Estimated by a model fitted to DFT

Im-3m W(110) on Pnma Ru4Si3(001) / ML-r2SCAN+rVV10 / work of separation: 4.87 J/m²